| compound | functional | remark | Young's modulus [GPa] |
|---|---|---|---|
| glassy molybdenum-cobalt-tantalum (64 at.% Mo, 20 at.% Co and 16 at.% Ta) | ML-DFT (r2SCAN) | a learned potential made the glass; the modulus is about 15% above a fully relaxed glass's | 162 |
| Ta18Al14.8O67.2 glass | ML-r²SCAN+rVV10 | a learned potential made the glass | 106 |
| nickel-boron-nitrogen glass (43 at.% Ni, 35 at.% B and 22 at.% N, mass density 2.576 g cm⁻³) | ML-r²SCAN+rVV10 | a learned potential made the glass | 237 |
| Si20.5Sc15.4O64.1 glass | ML-r²SCAN+rVV10 | a learned potential made the glass | 85 |
| amorphous Hf79Si10Ti6Ta5 oxide | ML-r²SCAN+rVV10 | a learned potential made the glass | 135 |
| tin-antimony-tellurium glass (21 at.% Sn, 9 at.% Sb and 70 at.% Te) | ML-r²SCAN+rVV10 | a learned potential made the glass | 23.2 |
| amorphous Co65P35 | ML-DFT (r2SCAN) | a learned potential made the glass; the modulus is about 15% above a fully relaxed glass's | 178 |
| Ga12.4Sc11Zn10.6Ba10.2O55.8 glass | ML-r²SCAN+rVV10 | a learned potential made the glass | 77 |